Estimates for ideal, clean interfaces

When Fm-3m CsF(100) on P-4m2 CdZnTe2(001) [zincblende (100)] is calculated with estimated r2SCAN+rVV10, the interfacial work of separation is 0.32 J/m^2.
When NaErS₂(0001) (R-3m) covered by RbErO₂(0001) (R-3m) is calculated with estimated r2SCAN+rVV10, the interfacial work of separation is 1.01 J/m^2.
We ran estimated r2SCAN+rVV10 on KNdS₂(10-14) (R-3m) covered by Ba₃SnO(100) (Pm-3m) (remark: this method failed a lab check: work of separation) and found that its interfacial work of separation is 0.75 J/m^2.
When lanthanum lutetium oxide (001) (Pnma) covered by potassium telluride (110) (Fm-3m) is calculated with estimated r2SCAN+rVV10, the interfacial work of separation is 0.83 J/m^2.